Estimated by a model fitted to DFT

[ML-r2SCAN+rVV10] Cu3Sn(001) on top of SiS2(110) (remark: this method failed a lab check: work of separation): ideal work of separation = 0.27 J/m2
[ML-r2SCAN+rVV10] Er(0001) on top of HoTl(100): ideal work of separation = 2.64 J/m2
[ML-r2SCAN+rVV10] HfMo2(110) on top of tetragonal MoO2(100): ideal work of separation = 3.64 J/m2
[ML-r2SCAN+rVV10] TaRu(110) on top of TiIr3(111): ideal work of separation = 5.66 J/m2
[ML-r2SCAN+rVV10] TaGe2(0001) on top of Ir(111): ideal work of separation = 4.46 J/m2
[ML-r2SCAN+rVV10] P-42m AgIn5Se8(001) on P63/mmc InGaO3(11-20): ideal work of separation = 0.63 J/m2
[ML-r2SCAN+rVV10] Re(10-11) on top of Cu15Si4(110): ideal work of separation = 4.52 J/m2
[ML-r2SCAN+rVV10] R-3m Bi(01-12) on Pbam Bi2Al4O9(010) (remark: this method failed a lab check: work of separation): ideal work of separation = 0.25 J/m2
[ML-r2SCAN+rVV10] P-3m1 PtTe2(0001) on Fm-3m ThSe(100): ideal work of separation = 1.05 J/m2
[ML-r2SCAN+rVV10] MgB2(10-11) on top of Te2SO7(010) (remark: this method failed a lab check: work of separation): ideal work of separation = 0.69 J/m2
[ML-r2SCAN+rVV10] tetragonal MoO2(101) on top of TiAl3(112): ideal work of separation = 2.79 J/m2
[ML-r2SCAN+rVV10] Co2FeAl(110) on top of orthorhombic BaTiO3(010) (remark: this method failed a lab check: work of separation): ideal work of separation = 1.35 J/m2